Estimated by a model fitted to DFT

When a film of monoclinic MoO2(100) on KLaTe2(0001) is calculated with ML-r2SCAN+rVV10 (remark: this method failed a lab check: work of separation), the separation work is 0.29 J/m2.
We ran ML-r2SCAN+rVV10 on a film of Nb(110) on Ti3InN(100) and found that its separation work is 3.81 J/m2.
We ran ML-r2SCAN+rVV10 on a film of Ni3C(10-14) on SmRh(110) and found that its separation work is 3.38 J/m2.
When a film of Ta(110) on KMgH3(110) is calculated with ML-r2SCAN+rVV10 (remark: this method failed a lab check: work of separation), the separation work is 1.75 J/m2.
We ran ML-r2SCAN+rVV10 on a film of SrRuO3(100) on BaSiN2(010) (remark: this method failed a lab check: work of separation) and found that its separation work is 1.02 J/m2.
When a film of NbAu2(10-11) on OsSi(100) is calculated with ML-r2SCAN+rVV10 (remark: this method failed a lab check: work of separation), the separation work is 4.02 J/m2.
When a film of TiO2(100) [P4_2/mnm] on GaAs(100) is calculated with ML-r2SCAN+rVV10, the separation work is 0.46 J/m2.
We ran ML-r2SCAN+rVV10 on Si-terminated V3Si(111) with a Co(0001) overlayer (remark: this method has passed no lab check, and failed one on pairs that react) and found that its ideal work of separation (W_sep) is 4.29 J/m2.
We ran ML-r2SCAN+rVV10 on Ru(0001) on LaInO3(001) (orthorhombic perovskite structure) (remark: this method failed a lab check: a work of adhesion's change between two substrates) and found that its ideal work of separation (W_sep) is 2.05 J/m2.
We ran ML-r2SCAN+rVV10 on Pm-3m HfRu(110) on Pm-3m YbHg(111) and found that its separation work is 2.57 J/m2.
When a film of NaI(100) on RbCl(100) is calculated with ML-r2SCAN+rVV10, the separation work is 0.33 J/m2.
When a film of BaZnO2(01-12) on SrS(100) is calculated with ML-r2SCAN+rVV10, the separation work is 1.03 J/m2.
When a film of LaPt2(100) on InN(10-10) is calculated with ML-r2SCAN+rVV10 (remark: this method failed a lab check: work of separation), the separation work is 2.91 J/m2.
We ran ML-r2SCAN+rVV10 on a film of LaRu2(111) on ZrNi3(0001) and found that its separation work is 3.49 J/m2.
We ran ML-r2SCAN+rVV10 on a film of Ta4N5(100) on ScTe(10-10) and found that its separation work is 1.62 J/m2.
We ran ML-r2SCAN+rVV10 on a film of Cu(100) on HfTe2(0001) and found that its separation work is 1.06 J/m2.
When a film of CaO2(001) on Na2PtO2(001) is calculated with ML-r2SCAN+rVV10, the separation work is 0.88 J/m2.
When a film of BaAg5(0001) on MgBe2N2(0001) is calculated with ML-r2SCAN+rVV10 (remark: this method failed a lab check: work of separation), the separation work is 0.93 J/m2.
We ran ML-r2SCAN+rVV10 on a film of ZnO(11-20) on InTaO4(110) and found that its separation work is 1.12 J/m2.
We ran ML-r2SCAN+rVV10 on a film of HfW2(100) on LaGa2(0001) and found that its separation work is 3.86 J/m2.
We ran ML-r2SCAN+rVV10 on a film of cubic TaN(100) on HgIn(10-14) and found that its separation work is 1.37 J/m2.
When a film of ScS(100) on Al2TiO5(010) is calculated with ML-r2SCAN+rVV10 (remark: this method failed a lab check: work of separation), the separation work is 1.17 J/m2.
We ran ML-r2SCAN+rVV10 on a film of Ir3Si(001) on YAg(110) and found that its separation work is 4.27 J/m2.
When C2/c Cu6Sn5(110) on Pm-3m ScPt3(100) is calculated with ML-r2SCAN+rVV10, the separation work is 3.42 J/m2.